These calculated values have been blurred a little, so none is exact.

[approximate DFT-HSE06] The metastable donor ionization energy (+1/0) for the hydrogen-hydrogen pair ($\mathrm{H_{i}}$–$\mathrm{H_{i}}$) in h-BN (No. 194) is about 5.39 eV.
At the approximate DFT-HSE06 level, the metastable E$_{CBM}$ - E(−3/−4) for B on Si's site next to a vacancy of O in HfSiO4 (I41/amd) (remark: B_Si–v_O(-4) has rearranged away from the named sites; some electrons of B_Si–v_O(-4) may be the host's own; B_Si–v_O(-4) may not be converged) is about 0.9 eV.
The approximate DFT-HSE06 prediction for the metastable E$_{CBM}$ - E(0/−1) of the oxygen-hafnium pair ($\mathrm{O_{i}}$–$\mathrm{Hf_{Y}}$) in cubic Y$_{2}$O$_{3}$ is 3.86 eV.
The entry for the zinc-carbon pair (ZnGa–CO) in β-Ga$_{2}$O$_{3}$ records the approximate DFT-HSE06 metastable E$_{CBM}$ - E(+2/+1) as about 1.21 eV.
Property: metastable donor ionization energy (+1/0); system: the hydrogen-vacancy pair ($\mathrm{H_{i}}$–$\mathrm{v_{Si}}$) in sinoite (Si$_{2}$N$_{2}$O) (remark: the host may rearrange around v_Si–H_i(+1); the host may rearrange around v_Si–H_i(0); v_Si–H_i(0) may not be converged); approximate DFT-HSE06 value: 4.72 eV.
